Properties predicted by machine learning for real and hypothetical materials.

Calculations on Tb on In2AsP(110) with ML-r2SCAN meta-GGA yield an areal energy density of the interface of -3.73 J/m^2.

With ML-r2SCAN meta-GGA, we obtain for a LaTe/GaAs(001) stack an areal energy density of the interface of 0.11 J/m^2.

With ML-r2SCAN meta-GGA, we obtain for a LaSi₂/ZnTe(110) stack an areal energy density of the interface of -0.40 J/m^2.

With ML-r2SCAN meta-GGA, we obtain for a Ru/GaN(0001) stack an areal energy density of the interface of 2.34 J/m^2.

Calculations on a ScRu/CdS(101̄0) stack with ML-r2SCAN meta-GGA yield an areal energy density of the interface of -1.11 J/m^2.

With ML-r2SCAN meta-GGA, we obtain for ErBi on Cd2SeTe(110) an areal energy density of the interface of -0.71 J/m^2.

Calculations on a Sc₂Pt/Si(110) stack with ML-r2SCAN meta-GGA yield an areal energy density of the interface of 0.13 J/m^2.

With ML-r2SCAN meta-GGA, we obtain for PdGa on SiGe(001) an areal energy density of the interface of 0.87 J/m^2.

Calculations on a NiP/AlGaN₂(0001̄) stack with ML-r2SCAN meta-GGA yield an areal energy density of the interface of 1.65 J/m^2.

With ML-r2SCAN meta-GGA, we obtain for a LuSi/GaN(0001) stack an areal energy density of the interface of 0.12 J/m^2.

With ML-r2SCAN meta-GGA, we obtain for a NiAl/InAlP₂(001) stack an areal energy density of the interface of 1.10 J/m^2.

With ML-r2SCAN meta-GGA, we obtain for a LaGe/GaN(0001̄) stack an areal energy density of the interface of 0.95 J/m^2.

With ML-r2SCAN meta-GGA, we obtain for an Ag₃In/Ga₂AsP(110) stack an areal energy density of the interface of 0.76 J/m^2.

With ML-r2SCAN meta-GGA, we obtain for a LaPt₅/Si(001) stack an areal energy density of the interface of -0.87 J/m^2.

Calculations on a NbB₂/CdTe(110) stack with ML-r2SCAN meta-GGA yield an areal energy density of the interface of 1.35 J/m^2.

With ML-r2SCAN meta-GGA, we obtain for FeB4 on 3C-SiC(110) an areal energy density of the interface of 2.49 J/m^2.